Surrogate-model predictions

Within ML-predicted HSE06, the nearest-neighbour configuration of Lu substituting for Hf and Ag substituting for Hf in monoclinic HfO2 [P21/c] (remark: shallow levels aren't counted) is found to have a (+1/0) level measured from the valence band maximum of 0.41 eV.

A single O interstitial next to an interstitial Li atom in β-Ga2O3 was studied in surrogate HSE06 (remark: shallow levels aren't counted), where its ε(+1/-1) referenced to the valence band edge equals 2.61 eV.